Calculated results with some random noise added

crystal & symmetry & case & theory & remark & result \\
\hline
diamond cubic silicon & Fd-3m, cubic & As–vacancy pair (As_Si–V_Si) & approximate hybrid DFT (HSE06) & - & complex binding energy (> 0 is attractive) for As_Si^{•} + V_Si′ → (As_Si-V_Si)^{×} 1.6 eV \\
4H-silicon carbide & P6_3mc, hexagonal & B–Be complex (B_Si–Be_Si) & approximate hybrid DFT (HSE06) & - & complex binding energy (> 0 is attractive) for B_Si′ + Be_Si′′ → (B_Si-Be_Si)′′′ -0.96 eV \\
2H-MoS2 & P63/mmc & W on Mo's site next to a vacancy of Mo & approximate hybrid DFT (HSE06) & - & complex binding energy (> 0 is attractive) for W_Mo^{×} + V_Mo′′ → (W_Mo-V_Mo)′′ -0.01 eV \\
monoclinic hafnium dioxide & - & Lu–F complex (Lu_Hf–F_i) & approximate hybrid DFT (HSE06) & Lu_Hf–F_i(0) can rearrange into a lower defect; the host may rearrange around Lu_Hf–F_i(0); Lu_Hf–F_i can rearrange into a lower defect; F_i(+1) can rearrange into a lower defect; F_i can rearrange into a lower defect & complex binding energy (> 0 is attractive) for Lu_Hf′ + F_i^{•} → (Lu_Hf-F_i)^{×} 0.44 eV \\
β-Ga2O3 & C2/m & Ge on Ga's site next to In on Ga's site & approximate hybrid DFT (HSE06) & - & complex binding energy (> 0 is attractive) for neutral defects 0.2 eV \\